{"formula": "C6H6AgPO3S", "sg": "P2_1/c", "xc": "ML-DFT-r2SCAN", "r²SCAN energy gap without spin-orbit interaction [eV]": 3.16}